# Learned estimates of DFT results (not simulated directly)

With ML-DFT-r2SCAN, we obtain for YSc2Tc in P4/mmm a plasma frequency of 3.69 eV.
Calculations on BaNiAlSi2 in Imm2 with ML-DFT-r2SCAN yield a plasma frequency of 3.80 eV.
Calculations on YHfB4 in P6/mmm with ML-DFT-r2SCAN yield a plasma frequency of 5.40 eV.
With ML-DFT-r2SCAN, we obtain for LaSc6Co4Pt3 in R-3m a plasma frequency of 2.72 eV.
Calculations on La2Ti5Ge4 in Fmmm with ML-DFT-r2SCAN yield a plasma frequency of 1.88 eV.
With ML-DFT-r2SCAN, we obtain for HfNiBC in P1 a plasma energy in r2SCAN of 3.65 eV.
With ML-DFT-r2SCAN, we obtain for TbAl4CrSi3 in P4/nmm a plasma frequency of 2.97 eV.
With ML-DFT-r2SCAN, we obtain for Li8CaAu3 in Fm-3m a plasma frequency of 4.67 eV.